Machine-learning estimates, not calculations

{"formula": "IrSi(011) covered by La(001)", "xc": "ML-r2SCAN+rVV10", "remark": "this method has passed no lab check, and failed one on pairs that react", "interfacial work of separation [J/m^2]": 3.36}
{"formula": "Fm-3m Co2MnSi(111) on P63/mmc Nb4AlC3(0001)", "xc": "ML-r2SCAN+rVV10", "interfacial work of separation [J/m^2]": 4.6}
{"formula": "Fm-3m Rh(110) on C2/m Hf2Te(001)", "xc": "ML-r2SCAN+rVV10", "interfacial work of separation [J/m^2]": 3.21}
{"formula": "P-6m2 MoP(0001) on Pnma SrRuO3(100)", "xc": "ML-r2SCAN+rVV10", "interfacial work of separation [J/m^2]": 3.15}